Properties predicted by machine learning for known or invented materials (not simulated directly).

| compound | space group | method | birefringence (λ = 589 nm) |
|---|---|---|---|
| monoclinic Ba₄Sr₂Ca₃Pt₃O₁₂ | C2/m | ML-r2SCAN shifted to the HSE06 gap | 0.128 |
| orthorhombic SrCaMgAs₂ | Cmc2₁ | ML-r2SCAN shifted to the HSE06 gap + SOC | 0.103 |